## C23H18Bi2Sb12 (space group P1, triclinic)
ML-r2SCAN+rVV10 results
formation energy per atom: 0.02 eV atom⁻¹

## Ga4LaPt (space group Cmmm, orthorhombic)
ML-DFT-r2SCAN results
formation energy per atom: -0.71 eV atom⁻¹

## La3Se9Y (space group P-1, triclinic)
ML-DFT-HSE06 results
formation energy per atom: -1.76 eV atom⁻¹

## Ag7In2V7Y4 (space group C2, monoclinic)
ML-DFT-r2SCAN results
formation energy per atom: -0.09 eV atom⁻¹